Output of a DFT surrogate for real and hypothetical materials (not calculations).

ZnInGaAs2S (Cm) was studied in ML-r²SCAN, where its estimated band gap Eg equals 0.82 eV.

Within ML-r²SCAN, a (0 1 0)-oriented surface of Sr2PrSbO6 (P2_1/c) (from the bulk band edges) (remark: 4f levels left out) is found to have a valence band maximum below the vacuum level of 6.09 eV.

Within an ML model of the study of adsorption in HSE06 (starting from r2SCAN's structures), a (1 0 0)-oriented surface of NaSrBiSe3 (C2/m) is found to have a hydrogen adsorption energy calculated with the HSE06 hybrid functional of 1.23 eV.

Within ML-r2SCAN+rVV10 with HSE06 band edges, KH(110)/CsBr(110), lattice match 2 is found to have a valence-band edge of the film above that of the substrate of 1.42 eV.

RaAu (Pm-3m) was studied in ML-r²SCAN, where its heat of formation equals -0.69 eV atom⁻¹.

Within ML-r²SCAN, Sr8Ga11Pt2Rh2Au (Pmm2) is found to have a bulk modulus B of 52 GPa.

ErY4SbAs4 (I4/m) was studied in ML-r²SCAN, where its shear elastic modulus equals 53 GPa.

Sr3LaMg4Nb12Rh4 (C2/m) was studied in ML-r²SCAN, where its orientation-averaged linear expansion coefficient α(300 K) equals 9.2 ppm/K.

CaNbSi2Se7 (C2) was studied in ML-r²SCAN (remark: without LO-TO splitting), where its top zone-centre optical mode equals 484 cm-1.

Within ML-r²SCAN, Yb2Sn2O7 (Fd-3m) is found to have an electronic dielectric constant of 4.29.

Within ML-HSE, PtIn8O8 (P2_1/c) (remark: without LO-TO splitting) is found to have a top zone-centre optical mode of 606 cm-1.

Within ML-r²SCAN, RuCuGa2 (Fm-3m) is found to have a room-temperature resistivity of 18.0 μΩ-cm.

a ScIr2/Si(100) stack, with W segregated at the interface was studied in ML-r2SCAN with HSE06 band edges (remark: this method failed a lab check), where its electron injection barrier equals 0.49 eV.

Within an ML model of the study of a defect (r2SCAN+rVV10, against HSE06's band edges), As on Mo's site in ZrMo2O8 (P-31c) (remark: further charges may be stable) is found to have a ΔHf of the defect at EF = E_VBM + Eg/2 in its most favorable growth limit of 1.66 eV.

Within ML-r2SCAN+rVV10 with HSE06 band edges, a Pd4Se(001)/MgB4(100) Schottky contact (remark: this method failed a lab check) is found to have an electron injection barrier of 1.13 eV.

Within ML-r²SCAN, amorphous HfO2 with a RuNb metal gate (remark: a learned potential made the glass; this method failed a lab check) is found to have an EWF of 3.92 eV.